ML-r²SCAN, quasi-harmonic to first order gives VW2C2 (R-3m, rhombohedral) a r2SCAN-calculated average linear thermal expansivity at T = 300 K of 5.4 ×10⁻⁶ K⁻¹.
ML-DD-r²SCANH gives Fe2ZnIn (Fm-3m, cubic) a predicted energy gap of 0.26 eV.